formula, space group, method, room-temperature resistivity [μΩ-cm]
Sc2InC, "P63/mmc, #194", ML-PBEsol + spin-orbit coupling, 23.7